Predictions of a model fitted to DFT for materials that may not exist (not calculations):

We ran ML-r2SCAN+U on monoclinic Ni19FeO20 (C2/m) and found that its K0 is 213 GPa.